Properties predicted by machine learning for real and hypothetical materials.

Mo in Im-3m, dilute Ir solute by ML-r2SCAN meta-GGA -> enthalpy of dissolution of the solute from its elemental form 0.34 eV
Ga in Fm-3m, dilute Ca solute by ML-r2SCAN meta-GGA -> enthalpy of dissolution of the solute from its elemental form -0.78 eV
zirconium (Zr) in P6₃/mmc, No. 194, As at infinite dilution by ML-r2SCAN meta-GGA -> enthalpy of dissolution of the solute from its elemental form -1.45 eV
ruthenium (Ru) in P6₃/mmc, No. 194, Zr at infinite dilution by ML-r2SCAN meta-GGA -> enthalpy of dissolution of the solute from its elemental form -0.27 eV
titanium (Ti) in P6₃/mmc, No. 194, Ag at infinite dilution by ML-r2SCAN meta-GGA -> enthalpy of dissolution of the solute from its elemental form 0.43 eV
fcc germanium, Ti at infinite dilution by ML-r2SCAN meta-GGA -> enthalpy of dissolution of the solute from its elemental form 0.30 eV
face-centered cubic palladium, Si at infinite dilution by ML-r2SCAN meta-GGA -> enthalpy of dissolution of the solute from its elemental form -1.83 eV
carbon (C) in P6₃/mmc, No. 194, Si at infinite dilution by ML-r2SCAN+rVV10 -> enthalpy of dissolution of the solute from its elemental form 4.62 eV
Nb in Im-3m, dilute Sn solute by ML-r2SCAN meta-GGA -> enthalpy of dissolution of the solute from its elemental form -0.80 eV
fcc zinc, Sc at infinite dilution by ML-r2SCAN meta-GGA -> enthalpy of dissolution of the solute from its elemental form -1.04 eV
Sb in R-3m, dilute Ag solute by ML-r2SCAN+rVV10 -> enthalpy of dissolution of the solute from its elemental form 0.87 eV
iridium (Ir) in Fm3̄m, No. 225, Ga at infinite dilution by ML-r2SCAN meta-GGA -> enthalpy of dissolution of the solute from its elemental form -0.46 eV
alpha-aluminum, Ir at infinite dilution by ML-r2SCAN meta-GGA -> enthalpy of dissolution of the solute from its elemental form -2.21 eV